SeP bilayer
functional: ML-r²SCAN+rVV10
remark: this method failed a lab check
interfacial work of separation: 0.26 J/m^2

NiPd2O2Cl2 bilayer
functional: ML-r²SCAN+rVV10
remark: this method failed a lab check
interfacial work of separation: 0.31 J/m^2

As4Te3Se3 bilayer
functional: ML-r²SCAN+rVV10
remark: this method failed a lab check
interfacial work of separation: 0.33 J/m^2

Sr2FeO3Cl bilayer
functional: ML-r²SCAN+rVV10
remark: this method failed a lab check
interfacial work of separation: 0.35 J/m^2

TaNi2Se3 bilayer
functional: ML-r²SCAN+rVV10
remark: this method failed a lab check
interfacial work of separation: 0.34 J/m^2

bilayer Ta3GeTe6
functional: ML-r²SCAN+rVV10
remark: this method failed a lab check
interfacial work of separation: 0.36 J/m^2

GeSb2Te4 bilayer
functional: ML-r²SCAN+rVV10
remark: this method failed a lab check
interfacial work of separation: 0.33 J/m^2

As4S3Se3 bilayer
functional: ML-r²SCAN+rVV10
remark: this method failed a lab check
interfacial work of separation: 0.31 J/m^2

SnSb2Te4 bilayer
functional: ML-r²SCAN+rVV10
remark: this method failed a lab check
interfacial work of separation: 0.33 J/m^2

bilayer CrSBr
functional: ML-r²SCAN+rVV10
remark: this method failed a lab check
interfacial work of separation: 0.24 J/m^2

SP bilayer
functional: ML-r²SCAN+rVV10
remark: this method failed a lab check
interfacial work of separation: 0.25 J/m^2

Zr2RbSe3 bilayer
functional: ML-r²SCAN+rVV10
remark: this method failed a lab check
interfacial work of separation: 0.37 J/m^2

GaTe bilayer
functional: ML-r²SCAN+rVV10
remark: this method failed a lab check
interfacial work of separation: 0.23 J/m^2

bilayer VCl2
functional: ML-r²SCAN+rVV10
remark: this method failed a lab check
interfacial work of separation: 0.20 J/m^2

bilayer Cd3Si4O10(OH)2
functional: ML-r²SCAN+rVV10
remark: this method failed a lab check
interfacial work of separation: 0.31 J/m^2

ZrTeS bilayer
functional: ML-r²SCAN+rVV10
remark: this method failed a lab check
interfacial work of separation: 0.28 J/m^2

MoTiTe4 bilayer
functional: ML-r²SCAN+rVV10
remark: this method failed a lab check
interfacial work of separation: 0.35 J/m^2

bilayer ThSe2 (group 160)
functional: ML-r²SCAN+rVV10
remark: this method failed a lab check
interfacial work of separation: 0.31 J/m^2

AlS2Cl2 bilayer
functional: ML-r²SCAN+rVV10
remark: this method failed a lab check
interfacial work of separation: 0.19 J/m^2

RuSeCl bilayer
functional: ML-r²SCAN+rVV10
remark: this method failed a lab check
interfacial work of separation: 0.31 J/m^2

bilayer FeBi2S4
functional: ML-r²SCAN+rVV10
remark: this method failed a lab check
interfacial work of separation: 0.33 J/m^2

bilayer NbFeTe4
functional: ML-r²SCAN+rVV10
remark: this method failed a lab check
interfacial work of separation: 0.36 J/m^2

ReSeS bilayer
functional: ML-r²SCAN+rVV10
remark: this method failed a lab check
interfacial work of separation: 0.33 J/m^2

bilayer HfTe2
functional: ML-r²SCAN+rVV10
remark: this method failed a lab check
interfacial work of separation: 0.31 J/m^2